V6NiBe (001) [Pm] by ML-r²SCAN → WF 4.34 eV
IrPd4Al5 (101) [P4/mmm] by ML-r²SCAN → WF 4.57 eV
Sr2TiSbO6 (20-1) [C2/m] by ML-r²SCAN → WF 2.89 eV
MnFe6H [I4/mmm], (103) surface by ML-GGA-PBEsol → WF 4.43 eV